Q: What does ML-RPBE give for a (101̄1)-oriented surface of rhombohedral Ta₆O₃N (#146)?
A: The adsorption energy of S by RPBE is -2.8 eV.

Task: estimate the ML-r2SCAN result for the Au host with B solute at T = 750 K.
Answer: free energy of segregation to grain boundaries -0.2 eV

Task: estimate the ML-r²SCAN with HSE06 band edges result for ScAg4 on CdSe(10-10) (remark: this method failed a lab check).
Answer: electron barrier -0.3 eV

Q: What does ML-r2SCAN give for amorphous Al₂O₃ with a CuFe overlayer (remark: a learned potential made the glass)?
A: The unrelaxed work of separation is 1.1 J/m².

Q: What does ML-r2SCAN give for a (111)-oriented surface of tetragonal FeRu₄ZnGa₂ (#123)?
A: The work function is 4.5 eV.

Q: What does ML-r2SCAN give for orthorhombic CsKAuBi (#40) (remark: without LO-TO splitting)?
A: The top optical phonon is 153 cm-1.

Q: What does ML-r2SCAN give for amorphous SiO2/HfO2 with an oxide layer of 75% Cs and 25% Al (remark: a learned potential made the glass; this method failed a lab check; the HfO2 is largely crystalline)?
A: The threshold shift is -1.75 V.

Q: What does ML-r2SCAN give for tetragonal Pb₂TiO₆ (#136)?
A: The shear modulus is 69 GPa.